Task: estimate the ML-r²SCAN result for amorphous Ta41Zr40Al19 oxide (remark: a learned potential made the glass).
Answer: static dielectric constant 18.4

Task: estimate the ML-r2SCAN+rVV10 result for Cs3RbTe2Se4 (C2/m).
Answer: mean electron effective mass 0.52 m_e

Q: What does ML-r²SCAN give for ZrRbK2CsPo4 (#15)?
A: The hole mass is 2.36 m_e.

Task: estimate the ML-r²SCAN result for RuPb on amorphous HfSiO4 (remark: a learned potential made the glass).
Answer: unrelaxed work of separation 0.13 J/m²

Task: estimate the ML-r2SCAN, quasi-harmonic to first order result for Al20Ti2Ba (#227).
Answer: mean linear thermal expansion at 300 K by r2SCAN 14.1 10⁻⁶/K

Q: What does ML-HSE06 give for W on Mo's site in IrMoSe4 (Cm) (remark: further charges may be stable)?
A: The transition level above valence band (+1/0) is 0.03 eV.

Q: What does ML-PBEsol give for MoTi7N8 (11-20) (#160)?
A: The work function is 3.58 eV.

Task: estimate the ML-r2SCAN+rVV10 result for tetragonal Ba2SnO4(001) on top of cubic CaO(100) (remark: this method failed a lab check).
Answer: work of separation 0.52 J/m²